Estimated by a model fitted to DFT

a hexagonal Hf5Si3(10-10)/hexagonal Ti(10-11) junction was studied in estimated r2SCAN+rVV10, where its work of separation equals 4.1 J/m².
an orthorhombic PtSi(101)/ζ-Fe2N-type V2C(010) junction was studied in estimated r2SCAN+rVV10, where its work of separation equals 3.8 J/m².
Within estimated r2SCAN+rVV10, a tetragonal SnO(001)/chalcopyrite CuAlTe2(001) junction is found to have a work of separation of 0.3 J/m².
Within estimated r2SCAN+rVV10, a monoclinic ZrTe3(001)/tetragonal WSi2(001) junction is found to have a work of separation of 0.9 J/m².
Within estimated r2SCAN+rVV10, a tetragonal Ba2Nb5O9(001)/hexagonal MoN(10-10) junction is found to have a work of separation of 2.1 J/m².
a cubic Mo3Si(110)/monoclinic TaS3(10-2) junction was studied in estimated r2SCAN+rVV10, where its work of separation equals 2.7 J/m².
Within estimated r2SCAN+rVV10, a cubic ZnS(110)/cubic ScNiBi(110) junction is found to have a work of separation of 1 J/m².
Within estimated r2SCAN+rVV10, a CsCl-type HoRh(100)/NaCl-type NaI(100) junction (remark: this method failed a lab check: work of separation) is found to have a work of separation of 0.7 J/m².
Within estimated r2SCAN+rVV10, a cubic LaPd3(100)/tetragonal AgAlSe2(101) junction (remark: this method failed a lab check: work of separation) is found to have a work of separation of 1.8 J/m².
Within estimated r2SCAN+rVV10, a hexagonal Tc(10-11)/cubic PbF2(111) junction (remark: this method failed a lab check: work of separation) is found to have a work of separation of 1 J/m².
Within estimated r2SCAN+rVV10, La(111) bonded to BaO-terminated BaTiO3(001) (cubic perovskite structure) (remark: this method failed a lab check: a work of adhesion's change between two substrates) is found to have a work of separation of 1 J/m².
I4/mcm CoSn2(101) on P63/mmc C(0001) was studied in estimated r2SCAN+rVV10, where its work of separation equals 0.3 J/m².
Pnma Pd3B(001) on F-43m NbRuSb(110) was studied in estimated r2SCAN+rVV10 (remark: this method failed a lab check: work of separation), where its work of separation equals 3 J/m².
Within estimated r2SCAN+rVV10, AgMg(110) bonded to HfSi2(101) (C49 structure) (remark: this method has passed no lab check, and failed one on pairs that react) is found to have a work of separation of 2 J/m².
a L12-ordered CuAu3(111)/tetragonal BaNb7O9(001) junction was studied in estimated r2SCAN+rVV10, where its work of separation equals 1.2 J/m².
Within estimated r2SCAN+rVV10, a hexagonal Ti2AlC(0001)/ilmenite-type CaSnO3(0001) junction (remark: this method failed a lab check: work of separation) is found to have a work of separation of 4.1 J/m².